Ni3CdC (Pm-3m) by ML-r²SCAN -> Im ε$_{inter}$ at ħω = 1 eV 24.3
FrZn$_{2}$(FeO$_{3}$)F$_{2}$ (R32, #155) by ML-r²SCAN -> lattice vibrational free energy at 600 K -110 meV atom⁻¹
RaCa$_{2}$ZnO$_{4}$ (Cmcm, #63) by ML-r2SCAN shifted to the HSE06 gap -> ideal solar cell efficiency η (thickness L = 0.5 μm, direct absorption) 0.0 %
Cd(0001) on ZnGa2O4(001) (spinel structure) by ML-r2SCAN+rVV10 (remark: this method failed a lab check) -> Young–Dupré contact angle 37 °
CaTiO$_{3}$(001) (Pnma)/LaGaO$_{3}$(100) (Pnma) by ML-r2SCAN+rVV10 -> interface dipole barrier -0.32 eV
Rb2ZnU2Pt6 (C2/m) by ML-r2SCAN+rVV10 -> volumetric mass density 11.9 g cm⁻³
Sc$_{3}$TlH$_{4}$O$_{8}$ (C2, #5) by ML-HSE -> estimated SOC-corrected band gap 3.65 eV
Ca2HgP2 (Cmc21) by ML-r²SCAN -> integrated intensity of the strongest infrared absorption band 635 km/mol
NaCoGeF$_{6}$ (P312, #149), calculated at 300 K by ML-r2SCAN+U -> frequency below which phonons contribute 90% of κ$_{L}$ 188 cm-1
Sr$_{2}$Sn$_{2}$SBr$_{6}$ (P1, #1) by ML-HSE06+D3 -> total magnetic moment per atom 0.000 Bohr magnetons per atom
Rb$_{4}$Cu$_{6}$O$_{5}$ (P31m, #157), calculated at 300 K by ML-r2SCAN+U -> phonon thermal diffusivity 0.42 mm²/s
HfN(100) (Fm$\bar{3}$m)/SnS$_{2}$(0001) (P$\bar{3}$m1) by ML-r2SCAN+rVV10 -> d$_{min}$ (film–substrate) 2.52 angstrom